Rough figures, taken from calculations and perturbed at random

approximate HSE06 predicts that the Sb(Si)–Zn(Si) complex in Si has a binding energy (positive if they attract) (Sb_Si(+1) + Zn_Si(-1) → Sb_Si–Zn_Si(0)) of 0.74 eV.
approximate HSE06 gives C on O's site next to Ga on Al's site in alpha-Al2O3 (space group R-3c) a binding energy (positive if they attract) (C_O(-2) + Ga_Al(0) → C_O–Ga_Al(-2)) of 0.39 eV.
approximate HSE06 gives Ba on Hf's site next to a vacancy of O in monoclinic HfO2 (space group P21/c) (remark: the host may rearrange around Ba_Hf–v_O(+2); a lower state of Ba_Hf–v_O(+2) may be missing; the host may rearrange around Ba_Hf(0)) a binding energy (positive if they attract) (Ba_Hf(0) + v_O(+2) → Ba_Hf–v_O(+2)) of 1.88 eV.